Surrogate-model predictions

We ran ML-predicted r2SCAN+rVV10 on the SrCaSi (001) [Pnma]/As2Te3 (001) [C2/m] interface and found that its work of separation is 1.5 J m-2.